cubic Al₃MnZr₂ (space group P4₃32, cubic) / ML-r2SCAN / density 5.12 g/cm³